amorphous Si81Hf13Ba6 oxide | ML-r2SCAN (remark: a learned potential made the glass) | static relative permittivity εr 5.55
AcLa3Ir3RhO12 (R3m) | ML-r2SCAN | conduction-band effective mass 2.26 m_0
(101̄0)-oriented CaSe surface (P6₃/mmc) | ML-r2SCAN | surface energy σ 0.62 J/m2
(110)-oriented inverse spinel NiAl₂O₄ surface (P4₁22) | ML-r2SCAN+U | E_vac − E_VBM 5.78 eV
a-ZrO₂ covered by Ir₃Mg, with 4.5 O/nm² at the interface | ML-r2SCAN (remark: a learned potential made the glass) | work of separation W_sep without relaxation 3.57 J/m2
I-42d CuGaS2(101) on R-3c FeBO3(10-14) | ML-r2SCAN+rVV10 with HSE06 band edges | valence band offset ΔEv (positive if lower in FeBO₃) 2.25 eV
YIn₃ on BP(001) | ML-r2SCAN with HSE06 band edges (remark: this method failed a lab check) | electron Schottky barrier 0.83 eV
Pd, Mo as a dilute alloying solute | ML-r2SCAN | heat of solution ΔH_sol from the pure element -0.71 eV
TiPdGe on InGaP₂(001) | ML-r2SCAN with HSE06 band edges (remark: this method failed a lab check) | electron Schottky barrier 0.78 eV
Pd₂B on ZnTe(001) | ML-r2SCAN with HSE06 band edges (remark: this method failed a lab check) | electron Schottky barrier 1.22 eV
(001)-oriented Zr₁₁SiO₂₄ surface (P1) | an ML model of the study of adsorption in HSE06 (starting from r2SCAN's structures) | OH adsorption energy (HSE06) 1.50 eV
Ga₂Ni₃Sc (Cmmm) | ML-r2SCAN | heat of formation -0.50 eV atom⁻¹